Values estimated by a neural network for materials that may not exist (not simulated directly).

* Sr3CuSb2O9 (C2/m): ML-r²SCAN+U ΔH_f -2.29 eV atom⁻¹
* amorphous Te0.93Sb0.07: ML-r²SCAN+rVV10 (remark: a learned potential made the glass) elastic modulus (E) 19.6 GPa
* CuPd(110) on Sr-ended SrSnO3(010) (orthorhombic perovskite structure): ML-r²SCAN+rVV10 with HSE06 band edges Schottky barrier to the conduction band 0.91 eV
* HfAgIn6 (P4/mmm): ML-r²SCAN bulk modulus 68 GPa
* La0.5Bi0.5Al0.75Sc0.25O3/SrGe0.25Ti0.75O3 interface on a (001) NaTa0.25Nb0.75O3 substrate: an ML model of a dielectric-dependent hybrid with spin–orbit coupling (remark: this method failed a lab check) valence band offset of the first layer with respect to the second layer 0.21 eV
* NbRhPt3 (Ia-3): ML-r²SCAN average linear thermal expansivity at T = 300 K 8.6 ×10⁻⁶ K⁻¹
* NaPt2S3 (P63mc): ML-r²SCAN+rVV10 modulus of elasticity in shear 20.0 GPa
* amorphous Al0.77Si0.19La0.04Ox: ML-r²SCAN+rVV10 (remark: a learned potential made the glass) mass density (ρ) 3.18 g/cc